ML-r²SCAN gives AlMoZr2 [P4/mmm, No. 123] a Fermi velocity v_F (rms) of 4.67 ×10⁵ m/s.
ML-r²SCAN gives Al2ZrSc9 [P4/mmm, No. 123] a Fermi velocity v_F (rms) of 1.78 ×10⁵ m/s.
ML-r²SCAN predicts that Mo3Mg8 [C2/m, No. 12] has a Fermi velocity v_F (rms) of 3.47 ×10⁵ m/s.
ML-r²SCAN predicts that GaCu2La [P6_3/mmc, No. 194] has a Fermi velocity v_F (rms) of 4.55 ×10⁵ m/s.
ML-r²SCAN predicts that GaTi4Zr3Mg16 [Cm, No. 8] has a Fermi velocity v_F (rms) of 2.56 ×10⁵ m/s.
ML-r²SCAN gives InCuBa [P-62m, No. 189] a Fermi velocity v_F (rms) of 4.38 ×10⁵ m/s.
ML-r²SCAN predicts that Pt3La4 [I-43d, No. 220] has a Fermi velocity v_F (rms) of 1.90 ×10⁵ m/s.
ML-r2SCAN+rVV10 predicts that AgSn6P5 [C2/m, No. 12] has a Fermi velocity v_F (rms) of 8.4 ×10⁵ m/s.
ML-r²SCAN predicts that ScTiGe2Sb2 [P4mm, No. 99] has a Fermi velocity v_F (rms) of 6.00 ×10⁵ m/s.
ML-r²SCAN gives Pd5Ga10Sc3Mg2 [Immm, No. 71] a Fermi velocity v_F (rms) of 4.76 ×10⁵ m/s.
ML-r²SCAN predicts that Ag2MgLa3 [P4/mmm, No. 123] has a Fermi velocity v_F (rms) of 4.31 ×10⁵ m/s.
ML-r²SCAN predicts that La3Si2 [C2/c] has a Fermi velocity v_F (rms) of 2.03 ×10⁵ m/s.